Approximate values from a learned model for materials that may not exist (not calculations).

## Ba3Ga2O6 (space group I4/mmm), (110) face
ML-DFT (r2SCAN) results
surface energy γ: 0.73 J/m2

## Cu3O4 (space group Ibam), (101) face
ML-DFT (r2SCAN) results
surface energy γ: 0.74 J/m2

## LaScPd2O2 (space group P-3m1), (0001) face
ML-DFT (r2SCAN) results
surface energy γ: 1.16 J/m2

## AgAl (space group Pm-3m), (211) face
ML-DFT (r2SCAN) results
surface energy γ: 0.70 J/m2

## Pa2HfSiN2 (space group I-4m2), (001) surface
ML-DFT (r2SCAN) results
surface energy γ: 1.54 J/m2

## Ag2PtO2 (space group Immm), (013) face
ML-DFT (r2SCAN) results
surface energy γ: 0.75 J/m2

## La2SiGa (space group Cmcm), (101) surface
ML-DFT (r2SCAN) results
surface energy γ: 0.86 J/m2

## La5B2O2N4 (space group C2/m), (221) face
ML-DFT-LDA results
surface energy γ: 1.16 J/m2